At the ML-DFT (r2SCAN) level, Zr4Zn6Ni7PdAu2 (Cmcm) shows a 11 component of the elastic stiffness tensor in Voigt notation of 233 GPa. At the ML-r2SCAN+rVV10 level, LiI(100) with a CaMg2Sb2(10-11) overlayer shows an interface dipole (ID) of 0.1 eV. According to ML-r2SCAN+rVV10, Zr3LaTe (P21/m) has a dip reflectivity R_dip of 49 %. At the ML-DFT (r2SCAN) level, Ca8Hf3GeO16 (P21/m) shows an E_coh per atom of 6.4 eV/atom.